Estimates, from a fitted model

For each compound: ML-estimated melting point [K]; ML-estimated linear thermal expansion coefficient [×10⁻⁶ K⁻¹]; ML-estimated volume per atom [Å³]
Na2MgMn3Zn3F22 920 16.3 12.5
Al4PbTe3 1100 11.8 28
ClPSr2 1700 22.1 30
SrFePb 1200 18.3 27
Lu3Tl5O12 1700 9.3 13.8
La2H3N 1400 11.6 14.6
W15B19 2800 5.1 9.9
InF2 770 20.8 16.0
Tm26Ru8Ga9 1400 11.8 23
BiZn13 740 23.0 16.5
Li3CoH4 810 24.9 8.4
CrC2Br2N3 640 21.7 20
Ca2Mg(BiO3)2 1500 11.6 14.8
K3LaI6 [Fm-3m, cubic] 850 32.8 47
Sc2O [P63/mmc, hexagonal] 2200 11.5 15.3
KAl2 [Imma, orthorhombic] 900 24.8 26
PrFe 1100 12.8 23
Na2Ca 500 47.5 41
Yb2V4Ir2O17 1600 3.8 13.1
K9Sn2As3O16 1300 21.4 16.4
LuSn2 1300 14.9 25
Rb3Tb2Br9 990 31.8 35
Nb3I7 [Cmce, orthorhombic] 1000 22.6 33
TlSn2Cl5 540 27.9 28